Properties predicted by machine learning for known or invented materials (not first-principles results)

formula, space group, method, interband ε2 at 1 eV
As2Ba4Bi, I-42d, ML-r²SCAN+rVV10, 3.65
NTc4, P-6m2, ML-r²SCAN, 41.1
La4YTe7, Cm, ML-r²SCAN+rVV10, 2.89
Ga4Mg3Sn4, Immm, ML-r²SCAN, 67
Ag3Ca3Fe2Ir, P-62m, ML-r²SCAN, 37.6
Cu4In7S4Ti16Tl, P-6m2, ML-r²SCAN, 35.1
Hf2LaPt3, R-3m, ML-r²SCAN, 31.8
Sr2ZnCu3Ni3Pt, P42/mmc, ML-r²SCAN, 34.0
AmCePo6, Amm2, ML-r²SCAN, 20.8
ordered VSi2.625Ge0.375, P-62m, ML-r²SCAN, 25.1
Cu2Ni4Y3, C2/m, ML-r²SCAN, 33.8
PPd6Sr2, C2/m, ML-r²SCAN, 26.6
In3Pt7Sc6Y, P42/mnm, ML-r²SCAN, 33.4
Cu3Mg8Rh9Zn2, R-3m, ML-r²SCAN, 28.4
AuCu2P2Y, P-3m1, ML-r²SCAN, 16.7
Nb3ScTa2, P4/mmm, ML-r²SCAN, 45.5